{"formula": "HfSiO4/crystalline NbRu interface, with 2 interfacial O atoms per nm²", "xc": "ML-r²SCAN", "remark": "a learned potential made the glass", "unrelaxed W_sep [J/m²]": 2.09}
{"formula": "crystalline IrTiC2 on amorphous ZrO2 with 7 O/nm² between them", "xc": "ML-r²SCAN", "remark": "a learned potential made the glass", "unrelaxed W_sep [J/m²]": 3.26}
{"formula": "HfSiO4/crystalline Nb3Pd interface", "xc": "ML-r²SCAN", "remark": "a learned potential made the glass", "unrelaxed W_sep [J/m²]": 2.11}
{"formula": "Al2O3/crystalline Cr3CaN4 interface", "xc": "ML-r²SCAN", "remark": "a learned potential made the glass", "unrelaxed W_sep [J/m²]": 1.71}
{"formula": "Al2O3/largely disordered Mg3Mo interface, with 4.5 interfacial O atoms per nm²", "xc": "ML-r²SCAN", "remark": "a learned potential made the glass", "unrelaxed W_sep [J/m²]": 2.76}
{"formula": "NiN on amorphous ZrO2", "xc": "ML-r²SCAN", "remark": "a learned potential made the glass", "unrelaxed W_sep [J/m²]": 1.68}
{"formula": "Al2O3/IrZr interface", "xc": "ML-r²SCAN", "remark": "a learned potential made the glass", "unrelaxed W_sep [J/m²]": 2.96}
{"formula": "HfSiO4/crystalline ScAlC2 interface", "xc": "ML-r²SCAN", "remark": "a learned potential made the glass", "unrelaxed W_sep [J/m²]": 2.48}
{"formula": "SiO2/largely disordered Zr3Ba interface", "xc": "ML-r²SCAN", "remark": "a learned potential made the glass", "unrelaxed W_sep [J/m²]": 3.18}
{"formula": "Al2O3/crystalline TaC interface", "xc": "ML-r²SCAN", "remark": "a learned potential made the glass", "unrelaxed W_sep [J/m²]": 1.45}
{"formula": "ZrO2/crystalline CuIr interface", "xc": "ML-r²SCAN", "remark": "a learned potential made the glass", "unrelaxed W_sep [J/m²]": 1.37}
{"formula": "Cr3Nb on amorphous HfO2", "xc": "ML-r²SCAN", "remark": "a learned potential made the glass", "unrelaxed W_sep [J/m²]": 3.07}
{"formula": "largely disordered Lu on amorphous HfO2 with 2 O/nm² between them", "xc": "ML-r²SCAN", "remark": "a learned potential made the glass", "unrelaxed W_sep [J/m²]": 4.85}
{"formula": "SiO2/BiN interface", "xc": "ML-r²SCAN", "remark": "a learned potential made the glass", "unrelaxed W_sep [J/m²]": 0.40}
{"formula": "SiO2/LuY interface", "xc": "ML-r²SCAN", "remark": "a learned potential made the glass", "unrelaxed W_sep [J/m²]": 3.79}
{"formula": "ZrO2/largely disordered BaGa interface", "xc": "ML-r²SCAN", "remark": "a learned potential made the glass", "unrelaxed W_sep [J/m²]": 2.73}
{"formula": "Al2O3/Tl3Pb interface", "xc": "ML-r²SCAN", "remark": "a learned potential made the glass", "unrelaxed W_sep [J/m²]": 0.28}
{"formula": "HfO2/crystalline PdRu interface, with 4.5 interfacial O atoms per nm²", "xc": "ML-r²SCAN", "remark": "a learned potential made the glass", "unrelaxed W_sep [J/m²]": 1.98}
{"formula": "Al2O3/largely disordered BeTi interface, with 7 interfacial O atoms per nm²", "xc": "ML-r²SCAN", "remark": "a learned potential made the glass", "unrelaxed W_sep [J/m²]": 2.49}
{"formula": "HfO2/Ba3V interface", "xc": "ML-r²SCAN", "remark": "a learned potential made the glass", "unrelaxed W_sep [J/m²]": 2.58}
{"formula": "Al2O3/Y3Pt interface, with 7 interfacial O atoms per nm²", "xc": "ML-r²SCAN", "remark": "a learned potential made the glass", "unrelaxed W_sep [J/m²]": 3.06}
{"formula": "Al2O3/crystalline Rh3Nb interface", "xc": "ML-r²SCAN", "remark": "a learned potential made the glass", "unrelaxed W_sep [J/m²]": 2.37}
{"formula": "Al2O3/crystalline PdWC2 interface", "xc": "ML-r²SCAN", "remark": "a learned potential made the glass", "unrelaxed W_sep [J/m²]": 1.00}
{"formula": "ZrO2/Ti3Co interface, with 2 interfacial O atoms per nm²", "xc": "ML-r²SCAN", "remark": "a learned potential made the glass", "unrelaxed W_sep [J/m²]": 4.31}